These calculated values have been blurred a little, so none is exact

Task: estimate the approximate HSE06 result for La on Zr's site next to Ta on Zr's site in monoclinic ZrO2.
Answer: transition level below conduction band (+1/0) 4.25 eV